Machine-learning estimates for real and hypothetical materials (not calculations)

formula & space group & theory & high-frequency relative permittivity \\
\hline
PtCdLi4S4 & C2/m & ML-HSEsol & 5.27 \\